ML estimates for real and hypothetical materials (not first-principles results):

Calculations on Sn4Co2In5 (space group Pbam) with ML-r²SCAN yield a rigidity modulus of 27 GPa. With ML-r²SCAN, we obtain for monoclinic BaZnGaF$_{7}$ (space group No. 13) an ion-clamped dielectric constant of 2.4.